# ML estimates for materials that may not exist

ML-r2SCAN meta-GGA predicts that Li in the Ta matrix (T = 900 K) has a free energy of solute segregation to grain boundaries of -0.88 eV. ML-r2SCAN meta-GGA gives Y in Ru at 550 K a free energy of solute segregation to grain boundaries of -1.13 eV. ML-r2SCAN meta-GGA predicts that Pd in the W matrix (T = 750 K) has a free energy of solute segregation to grain boundaries of -1.48 eV. ML-r2SCAN meta-GGA gives Sn in Cu at 400 K a free energy of solute segregation to grain boundaries of -0.63 eV. ML-r2SCAN meta-GGA predicts that Cl in the Al matrix (T = 700 K) has a free energy of solute segregation to grain boundaries of -1.40 eV. ML-r2SCAN meta-GGA predicts that O in the Ta matrix (T = 700 K) has a free energy of solute segregation to grain boundaries of -1.35 eV. ML-r2SCAN meta-GGA predicts that Te in the Rh matrix (T = 400 K) has a free energy of solute segregation to grain boundaries of -0.96 eV. ML-r2SCAN meta-GGA predicts that P in the Ti matrix (T = 800 K) has a free energy of solute segregation to grain boundaries of -0.66 eV. ML-r2SCAN meta-GGA predicts that N in the Al matrix (T = 800 K) has a free energy of solute segregation to grain boundaries of -0.32 eV. ML-r2SCAN meta-GGA predicts that Ga in Au at 500 K has a free energy of solute segregation to grain boundaries of -0.29 eV. ML-r2SCAN meta-GGA gives Zr in the Mo matrix (T = 450 K) a free energy of solute segregation to grain boundaries of -0.66 eV. ML-r2SCAN meta-GGA gives S in the Ir matrix (T = 550 K) a free energy of solute segregation to grain boundaries of -1.88 eV. ML-r2SCAN meta-GGA predicts that C in the Ni matrix (T = 600 K) has a free energy of solute segregation to grain boundaries of -0.81 eV. ML-r2SCAN meta-GGA predicts that Ba in Cu at 550 K has a free energy of solute segregation to grain boundaries of -2.32 eV. ML-r2SCAN meta-GGA predicts that Co in the Rh matrix (T = 900 K) has a free energy of solute segregation to grain boundaries of -0.18 eV. ML-r2SCAN meta-GGA gives Bi in the Cu matrix (T = 450 K) a free energy of solute segregation to grain boundaries of -1.05 eV.